# ML estimates for known or invented materials

We ran ML-DFT (r2SCAN) on CuCoGa (space group P-62m, #189) and found that its G-modulus is 60 GPa.

We ran ML-r2SCAN+rVV10 on MoGeAs (space group C2/m, #12) and found that its G-modulus is 107 GPa.